Within ML-r2SCAN+U and PBEsol+U, Ge$_{12}$Mo$_{8}$Se$_{27}$O$_{9}$ [Pnma, orthorhombic] is found to have an electronic contribution to the dielectric constant of 8.8. Within ML-r²SCAN, melt-quenched amorphous Si–Ca–O–N (31.8 at.% Si, 10.6 at.% Ca, 24.8 at.% O and 32.9 at.% N) (remark: a learned potential made the glass) is found to have a static relative permittivity of 9.2.